Machine-learning estimates for materials that may not exist (not first-principles results)

When CdS0.5625Te0.4375/In0.5625Al0.1875Ga0.25P on InP(110) is calculated with ML-HSE06 with spin–orbit coupling (remark: this method failed a lab check), the conduction band offset ΔE$_{c}$ (positive if lower in the first layer) is 0.21 eV. We ran ML-HSE06 with spin–orbit coupling on the junction between Ge and AlAs$_{1-x}$P$_{x}$ (x = 0.9375), (001) orientation, at the in-plane lattice constant of GaAs (remark: this method failed a lab check) and found that its conduction band offset ΔE$_{c}$ (positive if lower in the first layer) is -0.42 eV.